Estimates, from a fitted model

For each compound: ML-estimated band gap energy [eV]; ML-estimated formation enthalpy [eV/atom]; ML-estimated melting point T_m [K]
Al0.95Ga0.05As0.42P0.58 = 2.19 -0.69 2000
Cd₀.₈Mg₀.₂Se = 2.16 -0.86 1400
ErSmO3 = 5.36 -3.86 2500
CaO0.2S0.8 = 4.39 -2.57 2400
Co0.96LaO3Zn0.04 = 0.55 -2.58 2000
RbMnNiSe3O9 = 3.57 -1.35 1000
AuCuTe₄ = 0.12 -0.09 900
In2Ag2SO3 = 1.81 -1.09 1400
Ba3SiAs2Se10 = 1.75 -1.11 1100
Ba₂DyAs₀.₉₇Bi₀.₀₃O₆ (space group Fm3̄m) = 4.10 -2.97 2100
Ag₃Br₄GaS = 2.64 -0.65 710
Mn₀.₈Cu₀.₂NbS₃F = 1.51 -1.47 1200
Ru7IrSe16 = 0.77 -0.55 1600
ClMoO₄Tb = 3.20 -2.67 1600
K₀.₈₃Na₀.₁₇EuSiS₄ (space group P2₁) = 1.71 -1.53 1200
Ba₂S₅Sb₂ = 2.06 -1.27 1200